Machine-learning estimates for possibly hypothetical materials (not calculations).

UVO4(OH)2 (space group P-1) by ML-r2SCAN+U => energy of formation -2.3 eV per atom
Hf3N (space group P63/mmc), (11-20) slab by an ML model of the study of adsorption in HSE06+D4 (starting from r2SCAN's structures) => adsorption energy of O by HSE06+D4 -3.6 eV
Ta5Si3 contact to ZnO(0001) by ML-r2SCAN with HSE06 band edges (remark: this method failed a lab check) => electron barrier -0.6 eV
SrPtIn2 (space group Cmcm), (130) slab by ML-r2SCAN => work function 3.5 eV
Fe3Ge4 (space group C2/m), (40-3) slab by an ML model of the study of adsorption in HSE06 (starting from r2SCAN's structures) => adsorption energy of C by HSE06 3.0 eV
BaAcGaTiO6 (space group F-43m) by ML-HSE06 (remark: without LO-TO splitting) => top optical phonon 770 cm⁻¹
Ag4Au (space group I4/m), (310) slab by ML-RPBE => adsorption energy of O by RPBE 1.9 eV
Hf3ZrO8 (space group P1), point defect Cr_{Zr}, in the growth limit that most favours this defect by ML-r2SCAN with HSE06 band edges (remark: further charges may be stable) => formation energy with Fermi level in mid gap 0.7 eV
AgHgAsS4 (space group Pc) by ML-r2SCAN (remark: without LO-TO splitting) => top optical phonon 406 cm⁻¹
Sn3Re gate electrode on a-SiO2 by ML-r2SCAN (remark: a learned potential made the glass) => unrelaxed work of separation 0.0 J/m²
CsNpO3 (space group Pm-3m), (211) slab by ML-RPBE => adsorption energy of N by RPBE 2.7 eV
BaLi4CaCu4O6 (space group Cmc21) by ML-r2SCAN, quasi-harmonic to first order => mean linear thermal expansion at 300 K by r2SCAN 13 10⁻⁶/K
Pt(001) deposited on ilmenite-structured MgTiO3(10−14) by ML-r2SCAN+rVV10 (remark: this method failed a lab check) => work of separation 1.1 J/m²
Pnma PtSi(101)/Pm-3m RuAl(110) interface by ML-r2SCAN+rVV10 (remark: this method failed a lab check) => work of separation 3.7 J/m²
Ga2SeS2 (space group Cc), (010) slab by ML-r2SCAN => surface energy 0.5 J/m²
HfTe2/ML GaS contact by ML-r2SCAN+rVV10 => unrelaxed work of separation 0.2 J/m²
RhSn contact to SiGe(110) by ML-r2SCAN with HSE06 band edges (remark: this method failed a lab check) => electron barrier 0.8 eV
CoAs2O6 (space group C2/m) by ML-r2SCAN+U+rVV10 => bulk modulus 167 GPa
amorphous Al51Si49 oxide by ML-r2SCAN+rVV10 (remark: a learned potential made the glass) => formation energy -3.1 eV/atom
Re6RhSi3 (space group P63mc), (11-22) slab by ML-r2SCAN => surface energy 2.5 J/m²
Pd9Cu2Ag (space group P4/mmm) by ML-r2SCAN => mean linear thermal expansion at 300 K 13 ppm/K
Nb2RhVAs2 (space group Pm), point defect C_{As}, in the growth limit that most favours this defect by ML-r2SCAN with HSE06 band edges (remark: further charges may be stable) => formation energy with Fermi level in mid gap 4.5 eV
Ba3Al2O6 (space group I4/mmm) by ML-r2SCAN => bulk modulus 111 GPa
PdSn contact to AlGaN2(10-10) by ML-r2SCAN with HSE06 band edges (remark: this method failed a lab check) => electron barrier 2.1 eV